# Output of a DFT surrogate for materials that may not exist (not first-principles results)

Task: estimate the ML-r2SCAN+rVV10 result for trigonal AlGa₂Cl₇ [P31m].
Answer: predicted band gap 3.93 eV